Estimates for ideal, clean interfaces

formula  functional  remark  result
barium zinc fluoride (010) covered by lanthanum dihydride (111)  ML-predicted r2SCAN+rVV10  this method failed a lab check: work of separation  interface separation energy 0.63 J/m2
Pd(001) on Ti5Si3(10−10) (Mn5Si3 structure)  ML-predicted r2SCAN+rVV10  this method has passed no lab check, and failed one on pairs that react  work of interfacial separation per unit area 4.78 J/m2
silver gallium telluride (101) covered by hexagonal carbon(0001)  ML-predicted r2SCAN+rVV10  this method failed a lab check: work of separation  interface separation energy 0.25 J/m2
Ca₄As₂O(001) covered by SmRh(100)  ML-predicted r2SCAN+rVV10  this method failed a lab check: work of separation  interface separation energy 1.81 J/m2
dicobalt boride (211) covered by HoTl(100)  ML-predicted r2SCAN+rVV10  -  interface separation energy 3.89 J/m2
molybdenum trioxide (100) covered by Cu₃Au(111)  ML-predicted r2SCAN+rVV10  this method failed a lab check: work of separation  interface separation energy 0.76 J/m2
Ba₃SnO(111) covered by TmAu(111)  ML-predicted r2SCAN+rVV10  -  interface separation energy 1.7 J/m2
yttrium(0001) in contact with barium fluoride (110) (fluorite structure)  ML-predicted r2SCAN+rVV10  this method failed a lab check: a work of adhesion's change between two substrates  work of interfacial separation per unit area 0.83 J/m2
Fm-3m Rh2P(110) on P21/m HfSe3(001)  ML-predicted r2SCAN+rVV10  this method failed a lab check: work of separation  interface separation energy 1.54 J/m2
Im-3m Mo(100) on I4/mcm Pt3Ge(211)  ML-predicted r2SCAN+rVV10  -  interface separation energy 4.67 J/m2
xenon(100) covered by titanium dioxide (100) [P4₂/mnm]  ML-predicted r2SCAN+rVV10  -  interface separation energy 0.15 J/m2
Fddd TiSi2(001) on Pbcn FeAl3Si2(110)  ML-predicted r2SCAN+rVV10  -  interface separation energy 2.84 J/m2
LaRh₂(110) covered by LuMg(100)  ML-predicted r2SCAN+rVV10  -  interface separation energy 4 J/m2
rubidium oxide (110) covered by cobalt disilicide (110)  ML-predicted r2SCAN+rVV10  this method failed a lab check: work of separation  interface separation energy 1.05 J/m2
body-centered cubic tungsten(100) covered by chrome carbide (100)  ML-predicted r2SCAN+rVV10  -  interface separation energy 5.41 J/m2
4H silicon carbide (101̄0) covered by titanium diboride (0001)  ML-predicted r2SCAN+rVV10  this method failed a lab check: work of separation  interface separation energy 4.9 J/m2
P-6m2 TaN(10-11) on R-3m NiCl2(0001)  ML-predicted r2SCAN+rVV10  this method failed a lab check: work of separation  interface separation energy 0.61 J/m2
holmium arsenide (100) covered by TmMg(110)  ML-predicted r2SCAN+rVV10  -  interface separation energy 1.72 J/m2
tantalum carbide (100) covered by iron platinum (101)  ML-predicted r2SCAN+rVV10  -  interface separation energy 2.34 J/m2
calcium fluoride (110) covered by Ti₈Se₃(001)  ML-predicted r2SCAN+rVV10  this method failed a lab check: work of separation  interface separation energy 0.95 J/m2
sodium iodide (100) covered by holmium(0001)  ML-predicted r2SCAN+rVV10  this method failed a lab check: work of separation  interface separation energy 0.43 J/m2
dysprosium chloride (021) covered by β-Co(100)  ML-predicted r2SCAN+rVV10  this method failed a lab check: work of separation  interface separation energy 0.78 J/m2
tantalum arsenide (103) covered by silver(111)  ML-predicted r2SCAN+rVV10  -  interface separation energy 1.58 J/m2
I4/mcm Zr2Ni(110) on P42/mnm MgSb2O6(101)  ML-predicted r2SCAN+rVV10  this method failed a lab check: work of separation  interface separation energy 4.81 J/m2
Cmcm BaZnOS(110) on P-4m2 InGaSb2(100) [zincblende (110)]  ML-predicted r2SCAN+rVV10  -  interface separation energy 0.88 J/m2
scandium aluminate (100) covered by niobium arsenide (001)  ML-predicted r2SCAN+rVV10  this method failed a lab check: work of separation  interface separation energy 2.24 J/m2
cadmium telluride (110) covered by rubidium selenide (110)  ML-predicted r2SCAN+rVV10  -  interface separation energy 0.5 J/m2
P63/mmc Co(0001) on Fd-3m NdMg2(110)  ML-predicted r2SCAN+rVV10  -  interface separation energy 2.96 J/m2
aluminum fluoride (011̄2) covered by dicalcium stannide (100)  ML-predicted r2SCAN+rVV10  -  interface separation energy 0.74 J/m2
P-6m2 MoP(10-10) on P-6m2 TaN(10-10)  ML-predicted r2SCAN+rVV10  -  interface separation energy 1.12 J/m2
Cmcm TiSi2(010) on Im-3m K(100)  ML-predicted r2SCAN+rVV10  -  interface separation energy 1 J/m2
KDyS₂(101̄4) covered by indium phosphide (100)  ML-predicted r2SCAN+rVV10  -  interface separation energy 0.77 J/m2